None of the values below was calculated or measured; each is a machine-learned estimate of what the named method would yield. Some random noise has been added.

The predicted segregation energy per dopant atom for a single Al atom replacing Si at the boundary between Si(111) and a film of WB2 (remark: an idealized interface), using surrogate r2SCAN, is about -1.42 eV.
The segregation energy per dopant atom for Ru at an interstitial site at the Si(001) face beneath a layer of PdGa5 (relaxed from COD 1522867) (remark: an idealized interface), according to surrogate r2SCAN, is -1.4 eV.
Checked the surrogate r2SCAN segregation energy per atom (most stable interface position minus a position inside the semiconductor) for a substitutional Ge atom sitting between the amorphous Ta0.7Ga0.3O2.2 film and the Si(001) surface (remark: an idealized interface; a learned potential made the glass) and got about -0.02 eV.
Question: For the Hf/Si(001) interface with the Cu_i defect (remark: an idealized interface), what is the best-site segregation energy (interface minus semiconductor interior) in surrogate r2SCAN? Answer: about -1.6 eV.
For an interface between amorphous Hf0.9Si0.1O1.45N0.36 and SiGe(001) containing an interstitial Ag atom (remark: an idealized interface; a learned potential made the glass), the interfacial segregation energy expected from surrogate r2SCAN is about -1.73 eV.
System: N on the Si sublattice at the boundary between Si(001) and a film of WB (relaxed from COD 9008954) (remark: an idealized interface); functional: surrogate r2SCAN; energy of segregation (dopant at the optimal interface site minus dopant in the semiconductor): about -2.86 eV.
The surrogate r2SCAN number for the solute segregation energy (energy with the dopant at its preferred interface site less that with it in the semiconductor) of substitutional B where CaGe meets Si(110) (remark: an idealized interface) is about -0.4 eV.
Our surrogate r2SCAN estimate of the interfacial segregation energy (energy at the preferred interface site, taking the semiconductor interior as zero) for the C_i defect sitting between the TaB2 film and the SiGe(110) surface (remark: an idealized interface) is -2.7 eV.
Q: What is the surrogate r2SCAN energy of segregation (dopant at the optimal interface site minus dopant in the semiconductor) for the amorphous Sc0.8Y0.2O1.5/Si(001) interface with interstitial Cl (remark: an idealized interface; a learned potential made the glass)? A: -6.0 eV.
This section concerns the F_i defect at the buried interface of RuO2 (rutile type)-covered SiGe(110) (remark: an idealized interface), whose segregation energy (dopant energy at the best interface site minus that inside the semiconductor) in surrogate r2SCAN is -1.7 eV.
For amorphous PrYO3 on Ge(001) with B on the Ge sublattice at the interface (remark: an idealized interface; a learned potential made the glass), the surrogate r2SCAN segregation energy per dopant atom is about -1.99 eV.
According to surrogate r2SCAN, the dopant segregation energy (best interface site relative to the semiconductor interior, negative if the interface is preferred) for an interstitial Ti atom at the plane of contact between Zr2Cu and Si(001) (remark: an idealized interface) equals -1.6 eV.
Turning to a single S interstitial at the interface between Pt2Si and SiGe(110) (remark: an idealized interface), the surrogate r2SCAN segregation energy (best interface site versus semiconductor bulk, negative values favour pile-up) amounts to about -1.7 eV.
